Rough figures, taken from calculations and perturbed at random.

Based on approximate HSE06 hybrid DFT, the ΔE_seg (InP bulk → interface) for S in place of As or P at the interface of In0.5Al0.5As on InP(001) (1.43×10¹⁴ per cm²) is estimated at about 0.00 eV.
For the ΔE_seg (Si0.75Ge0.25 bulk → interface) of C substituting for Ge or Si at the Si0.75Ge0.25/Si(001) heterointerface (1.69·10¹⁴ at./cm²) (remark: the alloy is an ordered stand-in), approximate HSE06 hybrid DFT yields -0.12 eV.
What does approximate r2SCAN meta-GGA give for the ΔE_seg (Si0.5Ge0.5 bulk → interface) of Br (interstitial) at the boundary between the Si0.5Ge0.5 layer and the underlying Ge(001) (0.78·10¹⁴ at./cm²) (remark: the alloy is an ordered stand-in)? about 0.15 eV.
Next is Sn in place of Si at the interface of GaP on Si(001) (0.84×10¹⁴ per cm²), where approximate r2SCAN meta-GGA puts the segregation energy relative to bulk silicon at about -0.10 eV.
For the GaP/Si(001) heterojunction with Zn replacing an interfacial Si atom (1.69·10¹⁴ at./cm²), the approximate r2SCAN meta-GGA segregation energy relative to bulk silicon is -0.8 eV.
